Neural-network predictions for known or invented materials (not calculations).

compound	space group	method	remark	result
Zn0.5Cd0.5S/MgS0.125Se0.4375Te0.4375 on a (001) GaAs substrate	-	ML-HSE06 + spin-orbit coupling	this method failed a lab check	CBO (second layer − the first layer) 0.75 eV
tetragonal WCaSr2O6	-	ML-r²SCAN	without LO-TO splitting	highest Γ-point phonon frequency 830 cm⁻¹
AgBa3O4(11-22) slab	P-6m2, no. 187	ML-RPBE	-	RPBE ΔE_ads(*Cl) -1.17 eV
monolayer BiOCl on AuAl2(111)	-	ML-r2SCAN+rVV10	-	unrelaxed interfacial cleavage energy 0.35 J/m²